Rough figures, taken from calculations and perturbed at random

When a carbon–niobium defect pair (C(O)–Nb(Hf)) in m-HfO₂ is calculated with approximate HSE06, the binding energy Eb (positive = bound) for C(O)[2-] + Nb(Hf)[+] → (C(O)-Nb(Hf))[-] is 1.73 eV.
When a carbon–nitrogen defect pair (C(Si)–Nᵢ) in 4H-SiC [P6₃mc, No. 186] is calculated with approximate HSE06 (remark: C_Si–N_i(-1) can rearrange into a lower defect; C_Si–N_i can rearrange into a lower defect; N_i can rearrange into a lower defect), the binding energy Eb (positive = bound) for C(Si)[0] + Nᵢ[-] → (C(Si)-Nᵢ)[-] is 1.56 eV.